Surrogate-model predictions for materials that may not exist (not simulated directly).

1. Cs3Ba2USe6 in C2/m: ML-r2SCAN and r2SCAN+rVV10 static k value 10.6
2. amorphous silicon yttrium aluminum oxynitride (Si$_{0.58}$Y$_{0.26}$Al$_{0.16}$O$_{0.895}$N$_{0.597}$): an ML model of a learned potential mass density (ρ) 3.52 g/cm^3
3. lithium zinc vanadate in Cmcm: ML-r²SCAN (remark: without LO-TO splitting) highest phonon wavenumber at q = 0 (without LO–TO splitting) 904 cm^-1
4. Ni$_2$B/c-BN (110) metal-semiconductor junction: ML-r2SCAN with HSE06 band edges (remark: this method failed a lab check) Schottky barrier to the conduction band 2.80 eV